Compound & Space group & Case & Functional & Remark & Result \\
\hline
barium metaniobate (BaNb$_{2}$O$_{6}$) & Cm & lanthanum substituting for barium & ML-DD-RSH-CAM & further charges may be stable & transition level above valence band (+1/0) 4.43 eV \\
KHf$_{2}$F$_{11}$ & Ibam & - & ML-DFT-r2SCAN & - & predicted band gap 2.57 eV \\
Pd$_{13}$Te$_{3}$(100) [Fd$\bar{3}$m]/CdBr$_{2}$(0001) [P6$_{3}$mc] [4H polytype] stack & - & - & ML-r²SCAN+rVV10 & this method failed a lab check & work of separation 0.49 J/m² \\
lanthanum hafnium oxynitride glass (La$_{0.66}$Hf$_{0.34}$O$_{1.454}$N$_{0.144}$) & - & - & ML-r²SCAN with HSE06's shift & a learned potential made the glass; this method failed a lab check & predicted Tauc gap 3.98 eV \\
amorphous In53Sb39Ga8 oxide & - & - & ML-r²SCAN+rVV10 & a learned potential made the glass & density 6.45 g/cm³ \\
Ba$_{2}$CaPd$_{3}$S$_{2}$ & P$\bar{3}$m1 & - & ML-DFT-r2SCAN & - & plasma frequency 1.38 eV \\
Ca3(AsO4)2 & P21/c & (011) surface & ML-DFT-r2SCAN & - & ionization energy 6.34 eV \\
KTl2UF6 & P2_1/c & - & ML-r²SCAN+U & - & predicted band gap 1.33 eV \\
AgTa0.75Nb0.25O3/CaTiO3 on K0.5Ag0.5NbO3(001) & - & - & an ML model of a dielectric-dependent hybrid with spin–orbit coupling & this method failed a lab check & hole barrier from the first layer into the second 0.54 eV \\
Zn$_{2}$SiS$_{2}$ & Pmn2$_{1}$ & (001) surface plane & ML-r²SCAN+rVV10 & - & ionization energy 5.21 eV \\
K$_{2}$CeCdS$_{4}$ & P2/m & - & ML-DFT-HSE06 & - & predicted band gap 1.98 eV \\
W$_{2}$Ir$_{2}$InGa & P$\bar{4}$m2 & - & ML-DFT-r2SCAN & - & formation energy -0.11 eV/atom \\